Output of a DFT surrogate for materials that may not exist (not first-principles results)

| crystal | symmetry | system | functional | remark | result |
|---|---|---|---|---|---|
| Ag2ScBS4 | I-4 | S on B's site, in the growth that favours it most | ML-r²SCAN with HSE06 band edges | further charges may be stable | defect formation energy at the valence band maximum (q = -1) 3.47 eV |
| YAs3 | I4/mmm, No. 139 | - | ML-r²SCAN+rVV10 | - | CIELAB lightness L* 80.1 |